Approximate values from a learned model for real and hypothetical materials (not calculations)

Q: What does ML-r2SCAN+U+rVV10 give for a (101)-oriented surface of CaCuO₂ (No. 62)?
A: The E_surf is 1.24 J m-2.

Q: What does ML-r2SCAN meta-GGA give for the (110) surface of KNO2 (Imm2)?
A: The E_surf is 0.15 J m-2.